Machine-learning estimates, not calculations

{"formula": "MoSi2(110) deposited on ZrC(100)", "xc": "estimated r2SCAN+rVV10", "work per unit area to separate the interface into two free surfaces [J/m^2]": 2.58}
{"formula": "Ag(001) on top of tugarinovite-type WO2(100)", "xc": "estimated r2SCAN+rVV10", "remark": "this method has passed no lab check, and failed one on pairs that react", "reversible work per unit area to separate the interface into two free surfaces [J/m^2]": 1.15}